Machine-learning estimates, not calculations

SrRuO3(010) (Pnma)/SrO(100) (Fm-3m) stack
functional: ML-r2SCAN+rVV10
remark: this method failed a lab check: work of separation
work of separation per unit area: 1.38 J/m^2